Machine-learning estimates for known or invented materials (not simulated directly).

When scandium chromite (space group R3c) (T/K = 300) is calculated with ML-DFT-r2SCAN, the isotopically pure lattice thermal conductivity is 21.8 W m⁻¹ K⁻¹. We ran ML-r²SCAN+rVV10 on ZnSmCsTe3 (space group Cmcm) and found that its lattice contribution to the thermal conductivity at 300 K (directional average, single isotope per element, r2SCAN + BTE) is 1.00 W m⁻¹ K⁻¹. When PbAl4Ra3F20 (space group P212121) is calculated with ML-DFT-r2SCAN, the lattice contribution to the thermal conductivity at 300 K (directional average, single isotope per element, r2SCAN + BTE) is 0.87 W m⁻¹ K⁻¹. We ran ML-DFT-r2SCAN on MoY6O12 (space group R-3) (T/K = 300) and found that its isotopically pure lattice thermal conductivity is 3.8 W m⁻¹ K⁻¹. We ran ML-DFT-r2SCAN on alpha-neodymium metaborate (T/K = 300) and found that its isotopically pure lattice thermal conductivity is 5.9 W m⁻¹ K⁻¹. When Zn3SrSb6O19 (space group P-31m) (T/K = 300) is calculated with ML-r²SCAN+U, the isotopically pure lattice thermal conductivity is 5.5 W m⁻¹ K⁻¹. When PbLuCaSI5 (space group C2/m) is calculated with ML-r²SCAN+rVV10, the lattice contribution to the thermal conductivity at 300 K (directional average, single isotope per element, r2SCAN + BTE) is 0.68 W m⁻¹ K⁻¹. When GaBeSiN3 (space group C222) (T/K = 300) is calculated with ML-DFT-r2SCAN, the isotopically pure lattice thermal conductivity is 83 W m⁻¹ K⁻¹. When AgBiCo2F8 (space group I4/mmm) (at 300 K) is calculated with ML-r²SCAN+U, the isotopically pure lattice thermal conductivity is 1.71 W m⁻¹ K⁻¹. When Ga2NaK4Sb9 (space group Pmn21) (T/K = 300) is calculated with ML-r²SCAN+rVV10, the isotopically pure lattice thermal conductivity is 0.61 W m⁻¹ K⁻¹. We ran ML-r²SCAN+rVV10 on Ge4TeSeS12 (space group P31m) (T/K = 300) and found that its isotopically pure lattice thermal conductivity is 3.6 W m⁻¹ K⁻¹. We ran ML-r²SCAN+rVV10 on CaNi3Se4 (space group Pmma) (temperature: 300) and found that its lattice contribution to the thermal conductivity at 300 K (directional average, single isotope per element, r2SCAN + BTE) is 1.56 W m⁻¹ K⁻¹.